Estimated by a model fitted to DFT

ML-predicted r2SCAN run on ZrO2, vacancy-assisted In on Zr sites (with V_Zr) with charge -5, tetragonal finished: hopping barrier for long-range diffusion = 2.68 eV
estimated HSE06 run on alpha-quartz SiO2 [P3221], yttrium atom occupying a silicon site paired with a Li_i interstitial (remark: shallow levels aren't counted) finished: transition level above valence band (+1/0) = 1.15 eV